Estimated by a model fitted to DFT

{"formula": "Cr(111)/Ni3Sn4(20-1) junction", "xc": "ML-estimated r2SCAN+rVV10", "work of separation (WoS) [J/m^2]": 3.6}
{"formula": "Im-3m Cs(100) on R-3 Ba2BiSbO6(01-12)", "xc": "ML-estimated r2SCAN+rVV10", "remark": "this method failed a lab check: work of separation", "work of separation (WoS) [J/m^2]": 0.9}